These notes report only estimates from a machine-learned model of what the named methods would give, not calculations or measurements. Some random noise has been added.

If you need the interfacial work of separation (both surfaces relaxed, impurity retained by the one that binds it more strongly) for B-ended TaB2(0001) (aluminium diboride structure) coated with Ag(111), with 10.4 O atoms per square nanometre at the boundary (remark: this method has passed no lab check, and failed one on pairs that react), estimated r2SCAN+rVV10 gives 1.36 J/m².
The table lists the estimated r2SCAN+rVV10 relaxed interfacial work of separation for the Pb(001)/Y2SiO5(001) (X2 oxyorthosilicate structure) junction incorporating 10.4 Cl atoms per square nanometre (remark: this method failed a lab check: a work of adhesion's change between two substrates) as 1.00 J/m2.
What does estimated r2SCAN+rVV10 give for the film-substrate work of separation (including relaxation, with the impurity remaining on the surface where it is more stable) of a film of Cd(0001) on tetragonal zirconia-type HfO2(001) with B at a coverage of 0.42 ML at the interface (remark: this method failed a lab check: a work of adhesion's change between two substrates)? 0.6 J/m².
Note on Cr(110) in contact with TaN(110) (rock salt structure) across an interface containing 1.3e15 atoms/cm² of H (remark: not checked against measurements): relaxed work of separation (impurity left on the energetically preferred surface) with estimated r2SCAN is about 2.6 J/m².
For a layer of Rh(001) on a substrate of HfO2(100) (polar orthorhombic hafnia structure) with Cl at 10.9 atoms per nm² sandwiched between them (remark: this method failed a lab check: a work of adhesion's change between two substrates), the estimated r2SCAN+rVV10 separation energy per unit area (after relaxation, impurity kept on the side that minimizes the energy) is 0.7 J/m².
The predicted work of adhesion (energy per area to part the interface into relaxed surfaces, leaving the impurity where the energy is lower) for Ta(110) on N-ended ε-Fe2N-type Ta2N(-12-11) with S at 2.9 atoms per nm² where the two meet (remark: this method has passed no lab check, and failed one on pairs that react), using estimated r2SCAN+rVV10, is about 3.16 J/m2.
For Pd(001) in contact with TiN(001) (rock salt structure) across an interface containing B at 0.44 monolayer coverage (remark: this method has passed no lab check, and failed one on pairs that react), the estimated r2SCAN+rVV10 work of separation (relaxed separated slabs minus the joined interface, per unit area, with the impurity on its preferred side) is about 2.2 J/m2.
We report the estimated r2SCAN+rVV10 work of separation (relaxed separated slabs minus the joined interface, per unit area, with the impurity on its preferred side) for an interface holding Cl impurities at 7.6e14 cm⁻² between Ni(001) and Mg-ended KMgF3(001) (cubic perovskite structure) (remark: this method failed a lab check: a work of adhesion's change between two substrates) as 0.30 J/m².
For Al(001) in contact with rhenium diboride-type ReB2(10-10) across an interface containing C at 7.7 atoms per nm² (remark: this method has passed no lab check, and failed one on pairs that react), the relaxed work of separation (cost per unit area of detaching the film, with the impurity on the more favourable face) expected from estimated r2SCAN+rVV10 is 2.99 J/m2.
